Machine-learning estimates, not calculations

ML-estimated r2SCAN+rVV10 run on P63/mmc Ti3SiC2(10-12) on Cmcm VB(001) finished: work of separation = 4.09 J/m²
ML-estimated r2SCAN+rVV10 run on In(101)–β-NaFeO2-type MgSiN₂(100) interface (remark: this method failed its lab check) finished: work of separation = 1.28 J/m²
ML-estimated r2SCAN+rVV10 run on Pnma Ni3B(010) on P-3m1 Ni2In3(0001) finished: work of separation = 3.24 J/m²
ML-estimated r2SCAN+rVV10 run on KZnF₃(110) (Pm-3m) with a SiSe₂(010) (Ibam) overlayer finished: work of separation = 0.21 J/m²
ML-estimated r2SCAN+rVV10 run on Si(110) (Fd-3m) with a Ni₂In₃(01-11) (P-3m1) overlayer (remark: this method failed a lab check: work of separation) finished: work of separation = 2.02 J/m²
ML-estimated r2SCAN+rVV10 run on Ca₄P₂O(001) (I4/mmm) with a Nb₃B₄(001) (Immm) overlayer (remark: this method failed a lab check: work of separation) finished: work of separation = 1.6 J/m²
ML-estimated r2SCAN+rVV10 run on NbB(010) (Cmcm) with a TbHg(110) (Pm-3m) overlayer finished: work of separation = 3.23 J/m²
ML-estimated r2SCAN+rVV10 run on PtS₂(0001) (P-3m1) with a MoP(10-11) (P-6m2) overlayer (remark: this method failed a lab check: work of separation) finished: work of separation = 1.54 J/m²
ML-estimated r2SCAN+rVV10 run on Fddd TiSi2(010) on P6/mmm TaB2(10-11) finished: work of separation = 2.67 J/m²
ML-estimated r2SCAN+rVV10 run on Cu(100) (Fm-3m) with a CoGe₂(111) (Cmce) overlayer finished: work of separation = 2.55 J/m²
ML-estimated r2SCAN+rVV10 run on Al(111) (Fm-3m) with a Nb₂GaC(0001) (P6₃/mmc) overlayer finished: work of separation = 3.83 J/m²
ML-estimated r2SCAN+rVV10 run on AgInTe₂(110) (I-42d) with a Nb₃Sn(110) (Pm-3n) overlayer (remark: this method failed a lab check: work of separation) finished: work of separation = 2.43 J/m²
ML-estimated r2SCAN+rVV10 run on AlTi₄N₃(0001) (P6₃/mmc) with a CuSe₂(010) (Pnnm) overlayer finished: work of separation = 3.92 J/m²
ML-estimated r2SCAN+rVV10 run on P-3m1 Li2CeP2(10-11) on I41/a BaMoO4(001) finished: work of separation = 0.59 J/m²
ML-estimated r2SCAN+rVV10 run on AlN(10-10) (P6₃mc) with a K₂S(111) (Fm-3m) overlayer finished: work of separation = 0.68 J/m²
ML-estimated r2SCAN+rVV10 run on ErMg(110) (Pm-3m) with a ZrTe(10-10) (P-6m2) overlayer finished: work of separation = 1.66 J/m²
ML-estimated r2SCAN+rVV10 run on Ce(001) on NaF(001) (rock salt structure) (remark: this method failed a lab check: a work of adhesion's change between two substrates) finished: work of separation = 0.51 J/m²
ML-estimated r2SCAN+rVV10 run on BeO₂H₂(001) (P2₁2₁2₁) with an InSb(100) (F-43m) overlayer finished: work of separation = 0.41 J/m²
ML-estimated r2SCAN+rVV10 run on PbF₂(111) (Fm-3m) with a Mo₂GaC(0001) (P6₃/mmc) overlayer (remark: this method failed a lab check: work of separation) finished: work of separation = 1.23 J/m²
ML-estimated r2SCAN+rVV10 run on Pm-3m ScPt3(111) on R-3 CaPdF6(11-20) (remark: this method failed a lab check: work of separation) finished: work of separation = 2.63 J/m²
ML-estimated r2SCAN+rVV10 run on ZnS(100) (F-43m) with a CdP₂(110) (Pna2₁) overlayer finished: work of separation = 1.33 J/m²
ML-estimated r2SCAN+rVV10 run on LaLuO₃(100) (Pnma) with an YGe₃(010) (Cmcm) overlayer (remark: this method failed a lab check: work of separation) finished: work of separation = 1.56 J/m²
ML-estimated r2SCAN+rVV10 run on ZrNi₃(0001) (P6₃/mmc) with a Mo(110) (Im-3m) overlayer finished: work of separation = 4.44 J/m²
ML-estimated r2SCAN+rVV10 run on CdTe(110) (F-43m) with a LuIr₂(110) (Fd-3m) overlayer (remark: this method failed a lab check: work of separation) finished: work of separation = 1.94 J/m²